amorphous MgSiON (24.1 at.% Mg, 19 at.% Si, 46.7 at.% O and 10.2 at.% N) / ML-r2SCAN meta-GGA (remark: a learned potential made the glass) / predicted energy gap including band tails: 3.37 eV
(01-11) Cd2CaAs2 surface (P-3m1) / ML-r2SCAN meta-GGA / IP: 4.09 eV
interface of InxAl1−xSb (x = 0.625) with In0.25Al0.4375Ga0.3125Sb on InP(001) / ML-HSE06 with spin–orbit coupling (remark: this method failed a lab check) / conduction-band edge of In0.25Al0.4375Ga0.3125Sb above that of In0.625Al0.375Sb: 0.14 eV
AlZrSe4 (C2/m) / ML-HSE06 hybrid DFT / predicted band gap Eg: 0.00 eV
interface of AlAs1−xSbx (x = 0.1875) with InxAl1−xAs (x = 0.8125) on GaSb(001) / ML-HSE06 with spin–orbit coupling (remark: this method failed a lab check) / conduction-band edge of In0.8125Al0.1875As above that of AlAs0.8125Sb0.1875: -0.60 eV
TiZn2O4 (I-42d) / ML-r²SCAN, quasi-harmonic to first order / αV/3 at room temperature (r2SCAN): 1.7 ppm/K
Pt3Fe (Pm-3m) / ML-DFT (PBEsol) / room-temperature resistivity: 13.3 μΩ cm
cubic RhSi(100) contact on monoclinic Nb2O5(111) / ML-r²SCAN+rVV10 with HSE06 band edges (remark: this method failed a lab check) / Schottky barrier height for electrons: 0.43 eV
ZnSiO3 (R-3c) / ML-r2SCAN meta-GGA / ε∞: 3.67
Mn5O8 (R-3m), evaluated at temperature T = 300 K / ML-r²SCAN+U / κL (isotopically pure): 12.2 W/(m K)
B2As2O7F2 (R-3) / ML-r2SCAN meta-GGA / ε∞: 2.54
Re2PuMg3N8 (P-3m1) / ML-r2SCAN meta-GGA / hole eff. mass: 2.87 m_0
(0 0 1) TiCu2GeAs4 surface (I-42m) / an ML model of the study of adsorption in HSE06 (starting from r²SCAN's structures) / CO adsorption energy (HSE06): -0.45 eV
AlRh9V2 (P4/mmm) / ML-r2SCAN meta-GGA / unscreened plasma frequency ωp from the r²SCAN functional: 4.68 eV
(1 0 1) MnSr2O3Cl surface (P4/nmm) / ML-r2SCAN meta-GGA / E_surf: 0.81 J/m2
interface of In0.8125Al0.125Ga0.0625Sb with InSb on In0.6875Ga0.3125Sb(001) / ML-HSE06 with spin–orbit coupling (remark: this method failed a lab check) / valence-band edge of In0.8125Al0.125Ga0.0625Sb above that of InSb: -0.10 eV
LaC2 on GaN(0001) / ML-r2SCAN meta-GGA / interface energy per unit area: 0.71 J/m2
TiTaGe (P-62m), (10-10) surface / ML-r2SCAN meta-GGA / work function: 4.16 eV
NiBiSe (P2_13) / ML-r2SCAN meta-GGA / room-temperature resistivity: 39.2 μΩ cm
layered perovskite Ta2SrLi2O7 (I4/mmm) / ML-r2SCAN meta-GGA / hole eff. mass: 2.75 m_0
Pb2SnTl2I4Cl6 (Pca2_1) / ML-HSE06 hybrid DFT / predicted band gap Eg: 2.70 eV
Ca2Hf23Al27C14 (R-3m) / ML-r2SCAN meta-GGA / shear elastic modulus: 96 GPa
β-In0.25Ga1.75O3/β-AlGaO3 on β-Al0.25Ga1.75O3(−201) / an ML model of a dielectric-dependent hybrid with spin–orbit coupling (remark: this method failed a lab check) / conduction-band edge of β-AlGaO3 above that of β-In0.25Ga1.75O3: 0.92 eV
interface of InxAl1−xP (x = 0.75) with In0.1875Al0.8125As0.375P0.3125Sb0.3125 on GaAs0.5625Sb0.4375(001) / ML-HSE06 with spin–orbit coupling (remark: this method failed a lab check) / valence-band edge of In0.75Al0.25P above that of In0.1875Al0.8125As0.375P0.3125Sb0.3125: -0.44 eV
Sr3NbInIrO9 (P1) / ML-r2SCAN meta-GGA / formation energy: -2.53 eV/atom
Cd(0001)/MoS2 monolayer junction / ML-r²SCAN+rVV10 with HSE06 band edges (remark: this method failed a lab check) / Schottky barrier height for electrons: 0.23 eV
amorphous As-Se-Ga-Te (39 at.% Se, 14 at.% Ga and 8 at.% Te, balance As) / ML-r²SCAN+D3 (remark: a learned potential made the glass) / energy of formation (E_form): -0.15 eV/atom
amorphous C-N-S-Fe (26 at.% N, 24 at.% S and 17 at.% Fe, balance C, 2.934 g/cm3) / ML-r2SCAN meta-GGA (remark: a learned potential made the glass) / static dielectric constant: 12.0
amorphous Ga93Ta7 oxide / ML-r²SCAN+rVV10 (remark: a learned potential made the glass) / mass density: 5.53 g cm⁻³
orthorhombic Zr3AlN(001) contact on cubic TmNiSb(110) / ML-r²SCAN+rVV10 with HSE06 band edges (remark: this method failed a lab check; 4f levels left out) / Schottky barrier height for electrons: 0.19 eV
amorphous Si72Sr28 oxynitride with 31% N / ML-r2SCAN meta-GGA (remark: a learned potential made the glass) / static dielectric constant: 8.4
(1 1 0) BVO4 surface (C222_1) / ML-RPBE / RPBE adsorption energy of OOH: 4.80 eV